Nd10S14O is characterized by a room-temperature ML-estimated forbidden gap of 2.7 eV.